Surrogate-model predictions

Q: What does estimated r²SCAN give for Cr hopping between interstitial positions in LaAlO3 (lanthanum aluminate) [R-3c] (rhombohedral, singly positive)?
A: The migration barrier is 1.87 eV.

Task: estimate the estimated HSE06 result for an interstitial vanadium atom neighboring C on a lattice site in Si (silicon) (remark: shallow levels aren't counted).
Answer: ε(+/0) − E_v 0.79 eV

Q: What does ML-HSE06 give for the Cu_{i}-Ta_{Y} associate in bixbyite yttrium oxide (remark: shallow levels aren't counted)?
A: The ε(4+/3+) − E_v is 1.39 eV.

Task: estimate the surrogate HSE06 result for the Vac_{O}-Fe_{Ga} associate in InGaZnO4 (IGZO) [P2/m] (alloy in an ordered configuration) (remark: shallow levels aren't counted).
Answer: ε(+/-) − E_v 2.8 eV

Task: estimate the ML-HSE06 result for the Zr_{Si}-Te_{C} associate in 4H-silicon carbide [P6_3mc].
Answer: binding energy ((Te_{C}–Zr_{Si})^+ from Te_{C}^+ + Zr_{Si}^0, positive means attraction) 1.04 eV

Q: What does ML-estimated HSE06 give for the Cr_{i}-C_{O} associate in θ-alumina (remark: shallow levels aren't counted)?
A: The ε(6+/4+) − E_v is 0.54 eV.

Task: estimate the ML-estimated HSE06 result for Ba on Ga's site next to Ge on Ga's site in β-Ga2O3 [C2/m] (remark: shallow levels aren't counted).
Answer: ε(2+/+) − E_v 0.65 eV

Q: What does ML-r²SCAN give for H hopping between interstitial positions in LiTaO3 (lithium tantalate) [R3c] (rhombohedral, singly negative)?
A: The migration barrier is 0.76 eV.

Task: estimate the ML-r²SCAN result for Zn hopping between interstitial positions in TiO2 (titanium dioxide) [I4_1/amd] (anatase, triply positive).
Answer: migration barrier 1 eV

Task: estimate the ML-HSE06 result for K on Hf's site next to interstitial O in HfO2 [Pca21].
Answer: binding energy (neutral pair from neutral constituents, positive means attraction) 1.59 eV

Q: What does surrogate r²SCAN give for S migration by the vacancy mechanism in NiSi [Pnma] (orthorhombic, on Ni's site, paired with a vacancy of Ni)?
A: The migration barrier is 2.11 eV.

Task: estimate the ML-HSE06 result for the Zn_{Mg}-Na_{Mg} associate in MgO (magnesium oxide).
Answer: binding energy (neutral pair from neutral constituents, positive means attraction) 1.23 eV

Task: estimate the surrogate r²SCAN result for C migration by the interstitial mechanism in CdTe [F-43m] (zinc-blende, charge -2).
Answer: migration barrier 0.84 eV

Q: What does ML-HSE06 give for interstitial H next to interstitial Li in C [Fd-3m]?
A: The binding energy ((H_{i}–Li_{i})^0 from H_{i}^- + Li_{i}^+, positive means attraction) is 3.09 eV.

Q: What does ML-estimated HSE06 give for the Se_{S}-Mg_{W} associate in tungstenite (tungsten disulfide) [P6_3/mmc] (remark: shallow levels aren't counted)?
A: The acceptor ionization energy (0/-) is 0.39 eV.

Q: What does surrogate HSE06 give for Ga hopping between interstitial positions in ZrO2 (zirconia) [P4_2/nmc] (tetragonal, triply positive)?
A: The migration barrier is 1.99 eV.